Estimated by a model fitted to DFT

monoclinic ZrO2, one Sb atom in place of a host Zr atom with As on the O sublattice as its nearest neighbour
functional: ML-HSE06
charge-conserving binding energy for As_O(+5) + Sb_Zr(+1) → As_O–Sb_Zr(+6): -0.54 eV

diamond (C), Se-on-C substitution with a single C interstitial as its nearest neighbour
functional: ML-predicted HSE06
binding energy (Fermi level at the conduction band's bottom): 4.74 eV

w-AlN, nearest-neighbor pair of oxygen at a nitrogen site and lutetium on the aluminum site
functional: ML-predicted HSE06
binding energy of the pair in charge state +1: 0.47 eV

α-quartz SiO2, Mg on the Si sublattice immediately neighbouring substitutional Sc on the Si site
functional: surrogate HSE06
binding energy (positive if they attract) (Mg_Si(+1) + Sc_Si(0) → Mg_Si–Sc_Si(+1)): 2.01 eV

o-HfO2 (space group Pca21), Mn substituting for Hf adjacent to substitutional N on the O site
functional: ML-estimated HSE06
fixed-charge binding energy (q = -4): -0.61 eV

4H-SiC (space group P63mc), Bi at a site normally held by C as a nearest neighbour of substitutional Ga on the C site
functional: ML-predicted HSE06
pair binding energy at total charge +2: 0.51 eV

hafnon (HfSiO4), Te on O's site next to a vacancy of Si
functional: estimated HSE06
binding energy for all-neutral constituents: 7 eV

bulk 2H-MoS2, P on S's site next to interstitial Fe
functional: estimated HSE06
binding energy in the neutral charge state: 1.95 eV

InGaZnO4 (space group P2/m), Hf_Zn-Li_In complex, an ordered alloy
functional: surrogate HSE06
E_B (neutral): 5.64 eV

zircon-type ZrSiO4, one N atom in place of a host O atom as a nearest neighbour of one Zn atom in place of a host Si atom
functional: ML-HSE06
binding energy (positive if they attract) (N_O(+4) + Zn_Si(-1) → N_O–Zn_Si(+3)): 4.32 eV

wurtzite GaN, In at a site normally held by Ga with a single Y atom replacing Ga as its nearest neighbour
functional: ML-HSE06
binding energy with the Fermi level at mid-gap: -0.05 eV

Hf0.5Zr0.5O2 in hafnia's polar orthorhombic form, with Hf and Zr in alternate (001) planes, interstitial Mn and a single Sc atom replacing Hf on neighbouring sites
functional: estimated HSE06
energy released by the reaction Sc_Hf(-1) + Mn_i(-1) → Sc_Hf–Mn_i(-2): 0.04 eV